Surrogate-model predictions

Crystal; Theory; Remark; Work of separation [J/m²]
ThRh3(100) [Pm-3m] on a FeCo(110) [Pm-3m] substrate; ML-predicted r2SCAN+rVV10; -; 4.4
MoN(11-20) [P63mc] on a Sr2Ge(010) [Pnma] substrate; ML-predicted r2SCAN+rVV10; this method failed a lab check: work of separation; 2.3
YAg(110) [Pm-3m] on a Ni3Si(100) [Pm-3m] substrate; ML-predicted r2SCAN+rVV10; -; 3.7
HfSi(210) [Pnma] on a Ba2OTe(001) [P4/nmm] substrate; ML-predicted r2SCAN+rVV10; this method failed a lab check: work of separation; 0.9
Pm-3m Sr3SnO(100) on Fm-3m Co(111); ML-predicted r2SCAN+rVV10; -; 2
AgScO2(01-12) [R-3m] on a SbI3(10-11) [R-3] substrate; ML-predicted r2SCAN+rVV10; -; 0.3
Pm-3m LaCd(100) on P-62m Pt2Ge(10-10); ML-predicted r2SCAN+rVV10; -; 3.9
TaC(100) [Fm-3m] on an Ag(110) [Fm-3m] substrate; ML-predicted r2SCAN+rVV10; -; 1.6
Fm-3m Co2MnSi(110) on Fm-3m CaF2(110); ML-predicted r2SCAN+rVV10; this method failed a lab check: work of separation; 0.7
Imm2 SrSi6N8(010) on I-42m Ag2BaGeS4(110); ML-predicted r2SCAN+rVV10; -; 1.1
Fm-3m Ca(100) on Pnma SrHfO3(101); ML-predicted r2SCAN+rVV10; this method failed a lab check: work of separation; 1.8
PtGe2(110) [Pnnm] on a KO(010) [Cmce] substrate; ML-predicted r2SCAN+rVV10; this method failed a lab check: work of separation; 0.5